ML estimates

ML-r2SCAN run on amorphous 73SnO₂·27WO₃ (remark: a learned potential made the glass) finished: static relative permittivity εr = 13.9
ML-r2SCAN run on amorphous Ti44La32K24 oxide (remark: a learned potential made the glass) finished: static relative permittivity εr = 18.5